compound; theory; remark; result
Pt2Ge on top of 3C-SiC(100); ML-r2SCAN with HSE06 band edges; this method failed a lab check; electron barrier height 0.65 eV
niobium dioxide (100) [I41/a]/calcium fluoride (110) [Fm-3m] stack, coincidence cell 3; ML-r2SCAN+rVV10; this method failed a lab check; work of interfacial separation 0.81 J m-2